Estimated by a model fitted to DFT

Compound & Functional & Remark & W$_{sep}$ [J/m^2] \\
\hline
I4$_1$/amd Sn(101)/R$\bar{3}$m RbLaO$_2$(10$\bar{1}$4) interface & ML-predicted r2SCAN+rVV10 & this method failed a lab check: work of separation & 0.6 \\
Pa$\bar{3}$ PdAs$_2$(100)/P6$_3$/mmc Hf(10$\bar{1}$1) interface & ML-predicted r2SCAN+rVV10 & - & 3.57 \\
Pnma TiSi(210)/Cmcm TiSi$_2$(001) interface & ML-predicted r2SCAN+rVV10 & - & 2.41 \\
Be(0001) on Al2O3(11−20) (corundum structure) & ML-predicted r2SCAN+rVV10 & this method failed a lab check: a work of adhesion's change between two substrates & 1.16 \\
Pm$\bar{3}$m NiAl(110)/Fd$\bar{3}$m Ge(100) interface & ML-predicted r2SCAN+rVV10 & this method failed a lab check: work of separation & 2.34 \\
rock salt-type MgO(001)–Fe(110) interface & ML-predicted r2SCAN+rVV10 & this method failed a lab check: a work of adhesion's change between two substrates & 1.21 \\
P6$_2$22 NbSi$_2$(10$\bar{1}$1)/P6/mmm YGa$_2$(11$\bar{2}$0) interface & ML-predicted r2SCAN+rVV10 & - & 2.5 \\
P$\bar{3}$m1 ZrTe$_2$(0001)/P6/mmm BaAg$_5$(10$\bar{1}$0) interface & ML-predicted r2SCAN+rVV10 & - & 1.08 \\